ML estimates for real and hypothetical materials:

Calculations on an YB₂(101̄1) contact on Cu₃TaS₄(100) with ML-r2SCAN+rVV10 with HSE06 band edges (remark: this method failed a lab check) yield an n-type Schottky barrier of 0.82 eV. With ML-r2SCAN+rVV10, we obtain for Zn3CdTe4 (P-4m2) an isotropic average of the lattice thermal conductivity tensor at 300 K without isotopic disorder (phonon Boltzmann equation, r2SCAN meta-GGA) of 7.1 W/mK. Calculations on the NaSbO₃/LaAlₓLu₁₋ₓO₃ (x = 0.25) interface grown on SrTiO₃(001) with an ML model of a dielectric-dependent hybrid with spin–orbit coupling (remark: this method failed a lab check) yield a VBM of NaSbO₃ relative to LaAl₀.₂₅Lu₀.₇₅O₃ of -1.34 eV. Calculations on Fm-3m K2Pt(111) on P3m1 CuScS2(11-20) with ML-r2SCAN+rVV10 (remark: this method failed a lab check) yield a W_sep of 0.73 J/m^2. With ML-r2SCAN, we obtain for Bi₂CrS₄ (P3, no. 143) a bulk resistivity at room temperature of 168 μΩ·cm. Calculations on the (102) surface of Ta4HfGe3 (I4/mcm) with ML-r2SCAN yield an E_vac − EF of 4.17 eV. Calculations on As₄BCuGeSr (I4̄, no. 82) with ML-r2SCAN yield a formation energy per atom of -0.28 eV atom⁻¹. With ML-r2SCAN+U+rVV10, we obtain for warwickite-type BFeMgO₄ an estimated energy band gap of 2.38 eV. Calculations on the (100) Au₄Ba₅ surface (P2₁/c, no. 14) with an ML model of the study of adsorption in HSE06+D4 (starting from r2SCAN's structures) yield an adsorption energy ΔE_H calculated with HSE06+D4 of -0.53 eV. With ML-r2SCAN+rVV10, we obtain for a-S₀.₅₂Ta₀.₃₈Se₀.₁ (remark: a learned potential made the glass) a volumetric mass density of 7.94 g/cc. With ML-HSE06 with spin–orbit coupling, we obtain for AlAs/AlAs0.5625P0.4375 on Ge(110) (remark: this method failed a lab check) a CBM of AlAs₀.₅₆₂₅P₀.₄₃₇₅ relative to AlAs of -0.12 eV. With ML-r2SCAN, we obtain for the (010) surface of Zr3MoSi4O16 (Pmm2) an ionisation energy of 6.28 eV. Calculations on BiSbP2 (P3m1) with ML-r2SCAN+rVV10 yield a compression modulus of 40.1 GPa. With an ML model of a dielectric-dependent hybrid with spin–orbit coupling, we obtain for the β-Al₀.₇₅In₀.₅Ga₀.₇₅O₃/β-(AlₓGa₁₋ₓ)₂O₃ (x = 0.75) interface grown on β-Al₀.₂₅Ga₁.₇₅O₃(2̄01) (remark: this method failed a lab check) a VBM of β-Al₀.₇₅In₀.₅Ga₀.₇₅O₃ relative to β-Al₁.₅Ga₀.₅O₃ of 0.70 eV. With ML-r2SCAN with HSE06 band edges, we obtain for Pt2Ge on InP(001) (remark: this method failed a lab check) an n-type Schottky barrier of 0.44 eV. Calculations on a vanadium-for-La substitution in LaCuOS (lanthanum copper oxysulfide) (P4/nmm, no. 129) with ML-DD-RSH-CAM (remark: further charges may be stable) yield a donor level (+1/0) above Ev of 0.28 eV. With ML-r2SCAN and r2SCAN+rVV10, we obtain for GeS₄Sn₂ (Cm, no. 8) an electronic part of the relative permittivity (εel) of 9.2. Calculations on Cs₄KPaPbSe₂Te₄ (P1̄, no. 2) with ML-HSE06 yield an estimated energy band gap of 2.11 eV. With ML-r2SCAN+rVV10 with HSE06 band edges, we obtain for CaZn₂P₂(0001) grown on Xe(111) a VBM of CaZn₂P₂ relative to Xe of 3.65 eV. With ML-HSE06, we obtain for K₅Na₂S₁₆Tl₃Zr₃ (I4̄m2, no. 119) an estimated energy band gap of 1.67 eV. Calculations on the AgTaO₃/LaLuO₃ interface grown on CaTiO₃(001) with an ML model of a dielectric-dependent hybrid with spin–orbit coupling (remark: this method failed a lab check) yield a CBM of LaLuO₃ relative to AgTaO₃ of 3.24 eV. With ML-r2SCAN+rVV10, we obtain for a-W₀.₂₉Sn₀.₂₈Ge₀.₂₂In₀.₂₁O₂.₁₉ (remark: a learned potential made the glass) an E_form of -1.91 eV atom⁻¹. Calculations on the (111) surface of Si31P2Se32S31 (P1) with an ML model of the study of adsorption in HSE06 (starting from r2SCAN's structures) yield an E_ads of CO (HSE06) of -0.32 eV. With ML-r2SCAN, we obtain for Ba3GdRu2O9 (P63/mmc) (remark: without LO-TO splitting) a top zone-centre optical mode of 789 cm-1.